Neural-network predictions:

Calculations on interstitial Cl in PbZrO3 (Pbam) with an ML model of the study of a defect (r2SCAN, against HSE06's band edges) (remark: further charges may be stable) yield a defect formation energy (DFE) with E_F at the center of the band gap, under defect-favoring growth conditions of 3.14 eV.
Calculations on non-crystalline (HfO2)0.8(SnO2)0.2 with ML-DFT (r2SCAN) (remark: a learned potential made the glass) yield a static relative permittivity of 18.0.